Task: estimate the ML-DFT-r2SCAN result for SrRu2O5 (Pnma, no. 62).
Answer: predicted minimum direct energy gap 0.47 eV